Surrogate-model predictions for possibly hypothetical materials (not calculations):

We ran ML-r2SCAN+rVV10 with HSE06 band edges on Fm-3m potassium hexachlorostannate (100)/P-3m1 praseodymium(III) oxide (0001) (remark: 4f levels left out) and found that its valence-band offset (K2SnCl6 minus Pr2O3) is -1.33 eV.
When the (100) surface of MnIn2SeS3 in P2/m (from the bulk band edges) is calculated with ML-HSE06, the IP is 6.50 eV.
We ran ML-HSE06 + spin-orbit coupling on AlAs0.625Sb0.375/Al0.6875Ga0.3125As on InP(001) (remark: this method failed a lab check) and found that its conduction-band offset (Al0.6875Ga0.3125As minus AlAs0.625Sb0.375) is -0.09 eV.
When Na2ZnHfS4 (sodium zinc hafnium sulfide) in I-4 is calculated with ML-r2SCAN, the r2SCAN high-frequency relative permittivity is 4.01.
We ran ML-r2SCAN on Si0.89La0.11O1.72N0.15 glass (remark: a learned potential made the glass) and found that its formation energy E_f is -2.82 eV per atom.
When Sb on Sn's site in LiGdPtSn in F-43m (in the growth that favours it most) is calculated with ML-r2SCAN with HSE06 band edges (remark: further charges may be stable), the midgap formation energy is 0.63 eV.
When Ac4AlZnGaO10 in P2/m is calculated with ML-r2SCAN, the G is 71 GPa.
We ran ML-r2SCAN+rVV10 with HSE06 band edges on rhodium (111) in contact with strontium hafnate (001) (orthorhombic perovskite type) and found that its electron injection barrier is 2.48 eV.
We ran ML-r2SCAN on the (001) surface of RaMg2Pt in Cmcm and found that its surface energy per unit area is 0.65 J m⁻².
We ran ML-r2SCAN+rVV10 with HSE06 band edges on calcium (111) in contact with lanthanum aluminate (10−10) (rhombohedral perovskite type) and found that its electron injection barrier is 0.84 eV.
We ran ML-r2SCAN on the (102) surface plane of Cs3BiO8 in I-42m and found that its surface energy per unit area is 0.22 J m⁻².
We ran ML-r2SCAN on glassy (SiO2)0.479(ZrO2)0.323(GeO2)0.156(Al2O3)0.042 (remark: a learned potential made the glass) and found that its static k value is 8.1.
We ran ML-r2SCAN+rVV10 on Sb2CNH3F14 in P21/m and found that its enthalpy of formation is -2.04 eV per atom.
When Al_Ge in GeO in Pca21 is calculated with ML-r2SCAN+rVV10 with HSE06 band edges (remark: further charges may be stable), the (0/−) charge transition level above the VBM is 1.37 eV.
When the (100) surface plane of MgGa2In2 intermetallic in Pnma is calculated with ML-r2SCAN, the surface energy per unit area is 0.51 J m⁻².
When glassy Ga9Ge21Te70 is calculated with ML-r2SCAN with HSE06's shift (remark: a learned potential made the glass; this method failed a lab check), the estimated optical band gap (Tauc) is 0.60 eV.
We ran ML-r2SCAN on Mg5Rh6Ge (magnesium rhodium germanide) in Immm and found that its ħω_p is 5.58 eV.
We ran ML-HSE06 on GaDyTb7B7O24 in P21 (remark: 4f levels left out) and found that its estimated energy band gap is 6.64 eV.
When glassy Ge22Si17Sb8Te32Se21 is calculated with ML-r2SCAN+D3 (remark: a learned potential made the glass), the estimated band gap excluding tail states is 1.28 eV.
When RaGd2NiO5 (radium gadolinium nickel oxide) in Immm is calculated with ML-r2SCAN+U (remark: without LO-TO splitting), the highest-frequency Γ mode without LO–TO splitting is 710 1/cm.
We ran ML-r2SCAN+rVV10 on CsBi2Na3S5 (cesium bismuth sodium sulfide) in Cmcm and found that its enthalpy of formation is -1.00 eV per atom.
We ran ML-r2SCAN+rVV10 on K(110) on ThO2(110) (fluorite structure) (remark: this method failed a lab check) and found that its interfacial work of separation is 0.59 J m⁻².
When the (10-10) surface of Ti6Si2C in P-62m is calculated with ML-r2SCAN, the work function is 4.08 eV.
We ran ML-r2SCAN+U on Cu5Mn2TiHf2O15 in P1 and found that its G is 79 GPa.
We ran ML-r2SCAN, with PBEsol+U's ε∞ on K2MnSnTe4 in I-42m and found that its total (electronic + ionic) dielectric constant is 11.5.
When Ga_Fe in FeRbAs2O7 in P21/c is calculated with ML-HSE06 (remark: further charges may be stable), the (0/−) charge transition level above the VBM is 3.40 eV.
We ran ML-r2SCAN with HSE06 band edges on LaCu2 on Si(001) (remark: this method failed a lab check) and found that its electron injection barrier is 0.20 eV.
We ran ML-r2SCAN+rVV10 on glassy (HfO2)0.667(SiO2)0.275(Al2O3)0.058 (remark: a learned potential made the glass) and found that its Young modulus is 122 GPa.
We ran ML-r2SCAN on the (0001) surface plane of CaMgS2 (calcium magnesium sulfide) in P3m1 and found that its surface energy per unit area is 0.60 J m⁻².
When the (11-20) surface plane of Ti9Zr7N24 (titanium zirconium nitride) in R-3 is calculated with ML-r2SCAN, the surface energy per unit area is 1.39 J m⁻².
When Zn2IrSi (zinc iridium silicide) in P63/mmc is calculated with ML-r2SCAN, the enthalpy of formation is -0.40 eV per atom.
When the Mo–B antisite pair in MoYBO6 in P21 (charge: 0) is calculated with ML-r2SCAN, the total energy change on exchanging the positions of two nearby atoms is 3.02 eV.